Estimated by a model fitted to DFT

At the ML-estimated r²SCAN+rVV10 level, Sb₂Te (0001) covered by chromium aluminum carbide (101̄0) shows a work of separation of 0.95 J/m².
According to ML-estimated r²SCAN+rVV10, hexagonal niobium nitride (101̄1) covered by sodium (111) has a work of separation of 1.19 J/m².
According to ML-estimated r²SCAN+rVV10, antimony telluride (0001) covered by silica (100) (P4₃2₁2) has a work of separation of 0.66 J/m².
According to ML-estimated r²SCAN+rVV10, Bi₂OS₂ (001) covered by Nb₃Au (100) (remark: this method failed a lab check: work of separation) has a work of separation of 2.66 J/m².
According to ML-estimated r²SCAN+rVV10, I4/mcm Ta2Ni(110) on Pnnm FeP2(010) (remark: this method failed a lab check: work of separation) has a work of separation of 4.53 J/m².
At the ML-estimated r²SCAN+rVV10 level, aluminum niobate (201̄) covered by dimolybdenum boride (101) (remark: this method failed a lab check: work of separation) shows a work of separation of 1.27 J/m².
At the ML-estimated r²SCAN+rVV10 level, P4/mmm Sr2Nb5O9(001) on F-43m GaAs(110) (remark: this method failed a lab check: work of separation) shows a work of separation of 0.91 J/m².
According to ML-estimated r²SCAN+rVV10, hexagonal cadmium sulfide (101̄0) covered by IrGe (101) (remark: this method failed a lab check: work of separation) has a work of separation of 1.31 J/m².
At the ML-estimated r²SCAN+rVV10 level, potassium bromide (100) covered by zinc (0001) (remark: this method failed a lab check: work of separation) shows a work of separation of 0.31 J/m².
At the ML-estimated r²SCAN+rVV10 level, CdZnTe₂ (001) [zincblende (100)] covered by Ba₂PdF₆ (100) shows a work of separation of 0.92 J/m².
According to ML-estimated r²SCAN+rVV10, LaPb₃ (110) covered by Pt₃Si (111̄) has a work of separation of 2.56 J/m².
At the ML-estimated r²SCAN+rVV10 level, dititanium oxide (0001) covered by pentaniobium trisilicide (110) shows a work of separation of 4.85 J/m².
According to ML-estimated r²SCAN+rVV10, lanthanum copper oxyselenide (101) covered by magnesium (101̄0) (remark: this method failed a lab check: work of separation) has a work of separation of 1.04 J/m².
According to ML-estimated r²SCAN+rVV10, Fm-3m CaF2(110) on F-43m CuI(110) has a work of separation of 0.24 J/m².
At the ML-estimated r²SCAN+rVV10 level, lanthanum indate (100) covered by vanadium (110) (remark: this method failed a lab check: work of separation) shows a work of separation of 3.64 J/m².
At the ML-estimated r²SCAN+rVV10 level, ScRh₃ (100) covered by platinum digermanide (101) shows a work of separation of 3.81 J/m².
At the ML-estimated r²SCAN+rVV10 level, beryllium telluride (110) covered by SrAg₅ (0001) (remark: this method failed a lab check: work of separation) shows a work of separation of 0.89 J/m².
At the ML-estimated r²SCAN+rVV10 level, Pnma Pt2Ge3(100) on Pm-3m LaPb3(111) shows a work of separation of 2.19 J/m².
According to ML-estimated r²SCAN+rVV10, NbPd₃ (101) covered by dihafnium silicide (001) has a work of separation of 4.34 J/m².
At the ML-estimated r²SCAN+rVV10 level, LiTl (110) covered by chromium dioxide (100) shows a work of separation of 1.85 J/m².
At the ML-estimated r²SCAN+rVV10 level, Sr₂GeSe₄ (100) covered by strontium (0001) (remark: this method failed a lab check: work of separation) shows a work of separation of 1.62 J/m².
According to ML-estimated r²SCAN+rVV10, lanthanum oxyselenide (0001) covered by LaMg₂ (111) (remark: this method failed a lab check: work of separation) has a work of separation of 0.92 J/m².
At the ML-estimated r²SCAN+rVV10 level, NiMnSb (100) covered by BaPd (010) shows a work of separation of 1.61 J/m².
At the ML-estimated r²SCAN+rVV10 level, Fm-3m Ir(110) on Cc Cu2GeSe3(010) (remark: this method failed a lab check: work of separation) shows a work of separation of 3.21 J/m².